Estimated by a model fitted to DFT

| crystal | functional | remark | work of separation [J/m²] |
|---|---|---|---|
| F-43m ScPtSb(100) on F-43m CdTe(100) | ML-estimated r2SCAN+rVV10 | - | 1.39 |
| α-Al (100)/cubic ThN (100) | ML-estimated r2SCAN+rVV10 | - | 1.82 |
| bcc Na (100)/tetragonal CdSnAs2 (110) | ML-estimated r2SCAN+rVV10 | this method failed a lab check: work of separation | 1.25 |
| Ce (111) on top of Ti-terminated Ti2SC (0001) (211 MAX type) | ML-estimated r2SCAN+rVV10 | this method has passed no lab check, and failed one on pairs that react | 2.9 |
| trigonal Ti2O (01-11)/trigonal MgBe2N2 (10-11) | ML-estimated r2SCAN+rVV10 | this method failed a lab check: work of separation | 2.63 |
| Pa-3 CuS2(110) on Fm-3m Ba2MgWO6(110) | ML-estimated r2SCAN+rVV10 | this method failed a lab check: work of separation | 0.72 |
| L12 HfIr3 (111)/orthorhombic LaRh (001) | ML-estimated r2SCAN+rVV10 | - | 3.21 |
| monoclinic HgCdO2 (11-1)/tetragonal SrS2 (100) | ML-estimated r2SCAN+rVV10 | - | 0.99 |
| D03 Fe3Al (100)/hexagonal NbN (10-10) | ML-estimated r2SCAN+rVV10 | - | 4.37 |
| P42/mnm CoGa3(111) on P63/mmc Co(10-10) | ML-estimated r2SCAN+rVV10 | - | 3.22 |
| Pbca HfO2(010) on R-3m BaGeF6(10-10) | ML-estimated r2SCAN+rVV10 | - | 0.86 |
| P-3m1 Ba3MgNb2O9(10-12) on C2/m Ga2O3(100) | ML-estimated r2SCAN+rVV10 | - | 1.01 |